a Ga<sub>2</sub>MgO<sub>6</sub>Sn(010) slab (Pna2<sub>1</sub>, No. 33) was studied in ML-r2SCAN, where its E<sub>vac</sub> − E<sub>VBM</sub> equals 7.08 eV.

Within ML-r2SCAN, without spin-orbit coupling, over all directions, gadolinium molybdate (Pba2, No. 32) is found to have a m<sub>e</sub>* of 2.48 m_e.

Within ML-r2SCAN+rVV10, 66.1Ta<sub>2</sub>O<sub>5</sub>-12.5Li<sub>2</sub>O-21.4HfO<sub>2</sub> glass (mol%) (remark: a learned potential made the glass) is found to have a formation energy E<sub>f</sub> of -3.07 eV atom⁻¹.

Within ML-r2SCAN, the (100) surface of Rb2BaSiO4 (I-4) is found to have an E<sub>vac</sub> − E<sub>VBM</sub> of 4.31 eV.

yttrium titanium tantalate (Cm, No. 8) was studied in ML-r2SCAN, where its m<sub>e</sub>* equals 5.0 m_e.

BiInS<sub>4</sub> (P2/m, No. 10) was studied in ML-r2SCAN, where its bulk modulus B<sub>0</sub> equals 28.0 GPa.

Within ML-r2SCAN, ZnAlMoO4 (P-4m2) is found to have a static dielectric constant of 9.6.

Within ML-HSE06+SOC, GaSb/Cd0.0625Mg0.9375Se on MgS0.5Se0.5(110) (remark: this method failed a lab check) is found to have a VBO (GaSb relative to Cd<sub>0.0625</sub>Mg<sub>0.9375</sub>Se) of 2.54 eV.

Y3Nb3InCo (F-43m) was studied in ML-r2SCAN, where its ħω_p equals 2.40 eV.

Substitutional aluminum on the zinc site (AlZn) in zinc tantalate (P4<sub>2</sub>/mnm, No. 136) (at the defect's most favorable μ limit) was studied in ML-r2SCAN with HSE06 band edges (remark: further charges may be stable), where its defect formation energy at mid-gap equals -0.85 eV.

Substitutional aluminum on the lanthanum site (AlLa) in lanthanum oxide (P-3m1, No. 164) was studied in ML-r2SCAN (remark: further charges may be stable), where its (0/+) level relative to the valence band maximum equals 0.86 eV.

a hafnium oxide(111) slab (Fm-3m, No. 225) was studied in ML-r2SCAN+rVV10, where its E<sub>vac</sub> − E<sub>VBM</sub> equals 7.15 eV.

Within ML-r2SCAN, amorphous Mg35Al33Zr32 oxynitride with 60% N (remark: a learned potential made the glass) is found to have a low-frequency dielectric constant of 16.6.

Si<sub>60</sub>Ge<sub>11</sub>Se<sub>18</sub>Te<sub>11</sub> glass was studied in ML-r2SCAN (remark: a learned potential made the glass), where its low-frequency dielectric constant equals 13.3.

Within ML-HSE06+SOC, the In<sub>x</sub>Al<sub>1−x</sub>As (x = 0.875)/In<sub>0.5</sub>Al<sub>0.25</sub>Ga<sub>0.25</sub>As heterojunction, (001) orientation, at the in-plane lattice constant of AlSb (remark: this method failed a lab check) is found to have a CBO (In<sub>0.5</sub>Al<sub>0.25</sub>Ga<sub>0.25</sub>As relative to In<sub>0.875</sub>Al<sub>0.125</sub>As) of 0.17 eV.

amorphous Nd2Zr2O7 on InP was studied in ML-r2SCAN with hybrid band edges (remark: a learned potential made the glass; this method failed a lab check; 4f levels left out), where its conduction band offset (CBO, Nd<sub>2</sub>Zr<sub>2</sub>O<sub>7</sub> relative to InP) equals 2.38 eV.

Within ML-r2SCAN+rVV10, amorphous As84La6Ga6Ge4 oxide (remark: a learned potential made the glass) is found to have a formation energy E<sub>f</sub> of -1.66 eV atom⁻¹.

Within ML-r2SCAN with HSE06 band edges, substitutional palladium on the germanium site (PdGe) in Ag<sub>10</sub>Ge<sub>4</sub>O<sub>13</sub> (P-1, No. 2) (remark: further charges may be stable) is found to have a (−/0) level relative to the valence band maximum of 1.03 eV.

A hydrogen interstitial defect (H<sub>i</sub>) in Be<sub>4</sub>HgTe<sub>5</sub> (I-4, No. 82) was studied in an ML model of the study of a defect (r2SCAN+rVV10, against HSE06's band edges) (remark: further charges may be stable), where its E<sub>form</sub> (mid-gap Fermi level, growth conditions favoring the defect) equals 1.71 eV.

mercury(II) metavanadate (P222<sub>1</sub>, No. 17) was studied in ML-HSE06, where its high-frequency dielectric constant equals 5.31.

Within ML-r2SCAN+rVV10, GaLa<sub>4</sub>PS<sub>2</sub> (P2/m, No. 10) is found to have an elastic shear modulus of 37.3 GPa.

Within ML-r2SCAN, Mg3Sc2Al8Se8S10 (R-3m) is found to have a r2SCAN electronic dielectric constant of 5.16.

Li<sub>4</sub>Mn<sub>7</sub>O<sub>16</sub>Sb<sub>4</sub>V (P-1, No. 2) was studied in ML-r2SCAN+U, where its elastic shear modulus equals 32.6 GPa.

Within ML-r2SCAN, Ag4ZnAl (Imm2) is found to have a ħω_p of 7.39 eV.

Within an ML model of the study of adsorption in HSE06 (starting from r2SCAN's structures), the (110) surface of Pd2AgSb (Fm-3m) is found to have a nitrogen adsorption energy calculated with the HSE06 hybrid functional of 2.05 eV.

CoHf<sub>2</sub>Pt<sub>6</sub> (C2/m, No. 12) was studied in ML-r2SCAN, where its predicted bandgap energy equals 0.00 eV.

Within ML-PBE0, O<sub>21</sub>Si<sub>8</sub>Sr<sub>5</sub> (C2/c, No. 15) is found to have a predicted bandgap energy of 6.98 eV.

A neutral oxygen vacancy (VO) in IrMg<sub>2</sub>O<sub>10</sub>Rh<sub>3</sub> (Fdd2, No. 43) (under oxygen-rich conditions) was studied in ML-r2SCAN, where its formation energy E<sub>f</sub> equals 2.55 eV.

A neutral oxygen vacancy (VO) in BO<sub>19</sub>Ta<sub>7</sub> (C2/m, No. 12) (under oxygen-rich conditions) was studied in ML-r2SCAN, where its formation energy E<sub>f</sub> equals 5.08 eV.

Within ML-r2SCAN+rVV10, AlAs<sub>3</sub>Mn<sub>3</sub> (I-4m2, No. 119) is found to have a ΔE<sub>f</sub> of -0.38 eV atom⁻¹.

Within ML-r2SCAN+rVV10 with HSE06 band edges, tetragonal BaHI(001) on a m-LaVO<sub>4</sub>(001) substrate is found to have a VBO (BaHI relative to LaVO<sub>4</sub>) of 2.62 eV.

Within ML-r2SCAN+rVV10, amorphous Ta75Si16Al9 oxide (remark: a learned potential made the glass) is found to have a Young's modulus (Y) of 85 GPa.